Q: What does ML-G0W0 with spin-orbit coupling give for Ba<sub>2</sub>PoO (space group C2/m)?
A: The predicted band gap is 2.69 eV.

Task: estimate the ML-HSE result for Ca2SnGeP4 (space group I-4).
Answer: electronic permittivity 7.96

Q: What does ML-r2SCAN+U give for Ca<sub>4</sub>CrTiV<sub>2</sub>O<sub>12</sub> (space group P-1)?
A: The shear modulus is 110 GPa.

Task: estimate the ML-r²SCAN result for Sc<sub>6</sub>GaMo<sub>12</sub>P<sub>9</sub> (space group Cm).
Answer: plasma frequency 2.01 eV

Task: estimate the ML-HSE result for amorphous arsenic-tellurium-selenium (17 at.% As, 29 at.% Te and 54 at.% Se) (remark: a learned potential made the glass).
Answer: predicted gap without tail states 1.65 eV

Q: What does ML-r²SCAN give for H in Co at 700 K?
A: The free energy of segregation to grain boundaries is -0.21 eV.

Q: What does ML-r²SCAN give for ScCr2Fe3Cu6O12 (space group Cc)?
A: The hole mass is 9.5 m_e.

Q: What does ML-r2SCAN+rVV10 give for the (11-1) facet of FeNiSb<sub>4</sub> (space group P2/m)?
A: The work function is 4.63 eV.

Q: What does an ML model of a learned potential give for amorphous germanium-selenium (33 at.% Ge and 67 at.% Se)?
A: The density is 3.93 g/cm³.

Task: estimate the ML-GGA-PBEsol result for ZrCu<sub>4</sub>Co (space group Cmmm).
Answer: shear modulus 70 GPa

Q: What does ML-r²SCAN give for amorphous iron-cobalt-aluminum-phosphorus alloy (49 at.% Fe, 19 at.% Co, 9 at.% Al and 23 at.% P) (remark: a learned potential made the glass; the modulus is about 15% above a fully relaxed glass's)?
A: The Young's modulus is 155 GPa.

Q: What does ML-r²SCAN give for Cr4La2MnO12Sr (space group Pm, No. 6)?
A: The formation energy is -2.88 eV/atom.

Q: What does ML-HSE give for the (110) facet of YMoN<sub>3</sub> (space group C2/c) (from the bulk band edges)?
A: The ionization energy is 6.33 eV.

Q: What does ML-r2SCAN+rVV10 give for In<sub>2</sub>WO<sub>5</sub>(O<sub>2</sub>) (space group P2<sub>1</sub>/c)?
A: The mean electron effective mass is 2.35 m_e.

Q: What does ML-r2SCAN with hybrid band edges give for an AlO<sub>1.09</sub>N<sub>0.27</sub>/MoS<sub>2</sub> monolayer stack (remark: a learned potential made the glass; this method failed a lab check)?
A: The electron barrier is 2.02 eV.

Task: estimate the ML-HSE06 + spin-orbit coupling result for the In<sub>0.75</sub>Al<sub>0.1875</sub>Ga<sub>0.0625</sub>As/In<sub>0.0625</sub>Al<sub>0.4375</sub>Ga<sub>0.5</sub>As<sub>0.5</sub>Sb<sub>0.5</sub> heterojunction, pseudomorphic on GaSb(001) (remark: this method failed a lab check).
Answer: electron barrier from the first layer into the second 0.65 eV